A machine-learned model estimated all of the following values to approximate the stated functional; they are not calculations or measurements. Some random noise has been added.

In the estimated HSE06 description of the Al adatom next to one W atom adsorbed on the sheet in single-layer MoS2, the neutral-pair binding energy is about 0.13 eV.
The complex binding energy (isolated defects minus complex) for neutral pair from neutral constituents that estimated HSE06 assigns to the Si_Hf–Mn_i pair in hafnium dioxide (#29) is 2.1 eV.
In the case of Al3Sc(111) on TiSi2(111) (C54 structure) with Cl at a coverage of 1/4 ML between them (remark: not checked against measurements), the relaxed work of separation from estimated r2SCAN is 0.38 J/m2.
Our estimated HSE06 estimate of the binding energy (positive if they attract) (between neutral defects) for the complex formed by a Zr dopant on an Al site and a Bi dopant on an O site (Zr_Al–Bi_O) in θ-Al2O3 is 3.0 eV.
The value we adopt for the estimated HSE06 complex binding energy (energy released on pairing) for neutral defects of Na on Mg's site next to vanadium on Mg's site in MgO (Fm-3m) is 5.4 eV.
[estimated HSE06] The incremental interstitial binding energy for the defect in diamond cubic Si made by adding Ta at an interstitial site to the BeV cluster (remark: all defects neutral) is 3.6 eV.
For reference, the estimated HSE06 binding energy (positive if they attract) (between neutral defects) for substitutional Re on the Al site next to a vanadium interstitial in θ-Al2O3 is about 3.1 eV.
Entry for interstitial Zn at the interface that SiGe(001) forms with La (fcc) (remark: an idealized interface): estimated r2SCAN interface segregation energy (lowest-energy interface site minus semiconductor bulk site) = -2.4 eV.
If estimated HSE06 is used for the complex formed by an arsenic dopant on an oxygen site and boron in an interstitial position (As_O–B_i) in beta-gallium sesquioxide, the resulting binding energy (positive if they attract) (between neutral defects) is about 1.9 eV.
For the B_i–Fe_i pair in aluminium nitride (AlN), estimated HSE06 gives the binding energy (positive if they attract) (between neutral defects) as 1.64 eV.
